CdLa₂B₁₀S₁₉ (C2) by ML-r2SCAN + spin-orbit coupling => conduction band spin-splitting energy 0.9 meV